Machine-learning estimates, not calculations

With ML-estimated r2SCAN+rVV10, we obtain for YCrO3 (100) on Cu3VS4 (110) a work of interfacial separation of 1.16 J/m2.

With ML-estimated r2SCAN+rVV10, we obtain for Hf (0001) on Pt (100) a work of interfacial separation of 6.93 J/m2.

Calculations on TiSi (001) on PdSi (101) with ML-estimated r2SCAN+rVV10 yield a work of interfacial separation of 2.47 J/m2.

With ML-estimated r2SCAN+rVV10, we obtain for PbTi3O7 (100) on CuCl (110) a work of interfacial separation of 0.55 J/m2.

With ML-estimated r2SCAN+rVV10, we obtain for hexagonal C (0001) on InF3 (10-14) (remark: this method failed a lab check: work of separation) a work of interfacial separation of 0.3 J/m2.

Calculations on Fm-3m Cu(100) on P4/nmm BiOCl(001) with ML-estimated r2SCAN+rVV10 (remark: this method failed a lab check: work of separation) yield a work of interfacial separation of 0.5 J/m2.

With ML-estimated r2SCAN+rVV10, we obtain for Bi (01-12) on ZnF2 (101) (remark: this method failed a lab check: work of separation) a work of interfacial separation of 0.34 J/m2.

With ML-estimated r2SCAN+rVV10, we obtain for Nb3B2 (110) on BaS (100) (remark: this method failed a lab check: work of separation) a work of interfacial separation of 1.42 J/m2.

Calculations on P21/m NbSe3(001) on P4/nmm Ta2Se(001) with ML-estimated r2SCAN+rVV10 yield a work of interfacial separation of 0.48 J/m2.

With ML-estimated r2SCAN+rVV10, we obtain for Pd2B (101) on tetragonal MoO2 (101) a work of interfacial separation of 2.14 J/m2.

With ML-estimated r2SCAN+rVV10, we obtain for Hf3Te2 (001) on InAs (100) (remark: this method failed a lab check: work of separation) a work of interfacial separation of 0.33 J/m2.

With ML-estimated r2SCAN+rVV10, we obtain for LaGa2 (10-11) on Ti2O (0001) a work of interfacial separation of 2.87 J/m2.

Calculations on P63/mmc CrSb(0001) on P63/mmc WS2(0001) with ML-estimated r2SCAN+rVV10 (remark: this method failed a lab check: work of separation) yield a work of interfacial separation of 1.06 J/m2.

With ML-estimated r2SCAN+rVV10, we obtain for Pnma SrZrO3(001) on P-43n Ag3PO4(110) a work of interfacial separation of 1.56 J/m2.

With ML-estimated r2SCAN+rVV10, we obtain for ZrTe3 (001) on AgAlS2 (101) (remark: this method failed a lab check: work of separation) a work of interfacial separation of 0.35 J/m2.

Calculations on Pnma MoGe2(001) on P63/m Ba4Ta2O9(0001) with ML-estimated r2SCAN+rVV10 (remark: this method failed a lab check: work of separation) yield a work of interfacial separation of 0.74 J/m2.

Calculations on P6222 TaGe2(10-10) on Fm-3m ZrN(100) with ML-estimated r2SCAN+rVV10 yield a work of interfacial separation of 2.54 J/m2.

With ML-estimated r2SCAN+rVV10, we obtain for HfB2 (11-20) on ThN (100) a work of interfacial separation of 3.1 J/m2.

Calculations on Im-3m Mo(100) on P21/m TaSe3(001) with ML-estimated r2SCAN+rVV10 yield a work of interfacial separation of 2.61 J/m2.

Calculations on I41/amd Mg2NF(001) on Fm-3m NaBr(100) with ML-estimated r2SCAN+rVV10 yield a work of interfacial separation of 0.63 J/m2.

Calculations on Fm-3m YB12(100) on Pm-3m TiIr3(110) with ML-estimated r2SCAN+rVV10 yield a work of interfacial separation of 4.9 J/m2.

With ML-estimated r2SCAN+rVV10, we obtain for the CuPd (110)–Pb-terminated PbTiO3 (100) interface (remark: this method failed a lab check: a work of adhesion's change between two substrates) a work of separation (WoS) of 1.15 J/m2.

Calculations on YPt2 (110) on Ca (110) with ML-estimated r2SCAN+rVV10 yield a work of interfacial separation of 2.68 J/m2.

With ML-estimated r2SCAN+rVV10, we obtain for CaSe (100) on Pb2ZrTiO6 (110) [perovskite (100)] a work of interfacial separation of 1.47 J/m2.

Calculations on CaZnF4 (001) on Tm2O2S (01-11) with ML-estimated r2SCAN+rVV10 yield a work of interfacial separation of 1.04 J/m2.

Calculations on ZrS (001) on YCu5 (10-10) with ML-estimated r2SCAN+rVV10 yield a work of interfacial separation of 1.46 J/m2.

With ML-estimated r2SCAN+rVV10, we obtain for the Zn (0001)–BiOCl (001) interface (remark: this method failed a lab check: a work of adhesion's change between two substrates) a work of separation (WoS) of 0.27 J/m2.

With ML-estimated r2SCAN+rVV10, we obtain for P6/mmm ZrB2(10-11) on Pm-3m Cu3Au(111) a work of interfacial separation of 3.21 J/m2.

Calculations on Sc(0001) on B-ended TiB2(0001) (aluminium diboride structure) with ML-estimated r2SCAN+rVV10 (remark: this method has passed no lab check, and failed one on pairs that react) yield a work of separation (WoS) of 6.08 J/m2.

With ML-estimated r2SCAN+rVV10, we obtain for Pt3Si (10-1) on PrMg (110) a work of interfacial separation of 3.56 J/m2.

With ML-estimated r2SCAN+rVV10, we obtain for Ni(111) on PtSi(011) (MnP structure) (remark: this method has passed no lab check, and failed one on pairs that react) a work of separation (WoS) of 3.57 J/m2.

Calculations on orthorhombic SrZrO3 (001) on WSe2 (0001) with ML-estimated r2SCAN+rVV10 yield a work of interfacial separation of 0.38 J/m2.